# Learned estimates of DFT results for materials that may not exist (not first-principles results)

Within ML-r2SCAN+rVV10, CrGeTe3(0001) (R-3) with an Ag3Sn(001) (Pmmn) overlayer (remark: this method failed a lab check) is found to have an interface separation energy of 0.54 J m-2. Within ML-r2SCAN+rVV10, LaAlO3(110) (Pm-3m) with a CaZrO3(010) (Pnma) overlayer (remark: this method failed a lab check) is found to have an interface separation energy of 2.01 J m-2. Within ML-r2SCAN+rVV10, KZnF3(100) (Pm-3m) with a NbAs(001) (I41md) overlayer (remark: this method failed a lab check) is found to have an interface separation energy of 1.98 J m-2. AlSb(110) (F-43m) with a Ca(110) (Fm-3m) overlayer was studied in ML-r2SCAN+rVV10 (remark: this method failed a lab check), where its interface separation energy equals 1.64 J m-2.